Formula & Symmetry & Case & Functional & Deepest defect transition level, from the nearer of the VBM and CBM [eV] \\
\hline
Si19Se8 & No. 161 & point defect B_Si & ML-r²SCAN, against HSE06's band edges & 0.388 \\
ZnB2C2 & No. 64 & point defect Os_B & ML-r²SCAN, against HSE06's band edges & 0.62 \\
Cu2In2TeS3 & No. 5 & point defect Cl_i & ML-r²SCAN, against HSE06's band edges & 0.372 \\
Sr7W4O19 & No. 12 & point defect F_O & ML-r²SCAN, against HSE06's band edges & 0.69 \\
Hf3GeO8 & I-42m & interstitial Cu & ML-r²SCAN, against HSE06's band edges & 2.55 \\
In2TeSe4 & No. 87 & point defect Sb_Te & ML-r²SCAN+rVV10, against HSE06's band edges & 0.91 \\
MgBeSn2N4 & No. 82 & point defect H_i & ML-r²SCAN+rVV10, against HSE06's band edges & 0.238 \\
Sr3B2N4 & No. 227 & point defect Rb_Sr & ML-r²SCAN, against HSE06's band edges & 0.67 \\
Zr3TiO8 & No. 121 & point defect H_i & ML-r²SCAN, against HSE06's band edges & 1.07 \\
Ge3I4Br2 & No. 12 & point defect Te_I & ML-r²SCAN+rVV10, against HSE06's band edges & 0.56 \\
Ba2CrO5 & No. 12 & point defect K_Ba & ML-r²SCAN, against HSE06's band edges & 0.72 \\
Ti2Fe3As2 & R3m & interstitial Mg & ML-r²SCAN, against HSE06's band edges & 0.406 \\
ZnBe3Se4 & No. 215 & point defect Sb_Se & ML-r²SCAN, against HSE06's band edges & 1.69 \\
InAl2Sb3 & Cc & interstitial H & ML-r²SCAN+rVV10, against HSE06's band edges & 0.52 \\
HfTiO4 & P-1 & interstitial H & ML-r²SCAN, against HSE06's band edges & 0.87 \\
calcium monoaluminate (CaAl2O4) & No. 14 & point defect N_O & ML-r²SCAN, against HSE06's band edges & 2.94 \\
NiHfN2 & P3m1 & N vacancy & ML-r²SCAN+rVV10, against HSE06's band edges & 0.64 \\
Au2(SeO3)2(SeO4) & No. 36 & point defect P_Se & ML-r²SCAN+rVV10, against HSE06's band edges & 0.80 \\
Ag2CdSiTeSe3 & No. 8 & point defect H_i & ML-r²SCAN+rVV10, against HSE06's band edges & 0.401 \\
In6WO12 & No. 148 & point defect N_i & ML-r²SCAN, against HSE06's band edges & 1.64 \\
Ba2Zn(BO3)2 & No. 12 & point defect Rb_Ba & ML-r²SCAN, against HSE06's band edges & 1.05 \\
Mg3WN4 & No. 217 & point defect Li_i & ML-r²SCAN, against HSE06's band edges & 0.376 \\
gallium mononitride (GaN) & No. 186 & point defect Cu_Ga & ML-r²SCAN, against HSE06's band edges & 1.41 \\
InSb & P63mc & interstitial Co & ML-r²SCAN+rVV10, against HSE06's band edges & 0.088 \\
Li2BaGeS4 & No. 121 & point defect Sb_S & ML-r²SCAN, against HSE06's band edges & 1.41 \\
Cs2AgScI6 & I4/m & interstitial F & ML-r²SCAN, against HSE06's band edges & 0.86 \\
PbSnTe2 & P4/mmm & interstitial Li & ML-r²SCAN+rVV10, against HSE06's band edges & 0.057 \\
CuBe2InTe4 & I-42m & interstitial H & ML-r²SCAN, against HSE06's band edges & 0.61 \\
trisilicon tetranitride (Si3N4) & No. 159 & point defect Pd_Si & ML-r²SCAN, against HSE06's band edges & 2.52 \\
zinc silicon diarsenide (ZnSiAs2) & No. 122 & point defect H_i & ML-r²SCAN, against HSE06's band edges & 0.76 \\
YVO4 & I41/a & Co on V's site & ML-r²SCAN, against HSE06's band edges & 1.76 \\
ZrI4 & C2/c & Te on I's site & ML-r²SCAN+rVV10, against HSE06's band edges & 1.12 \\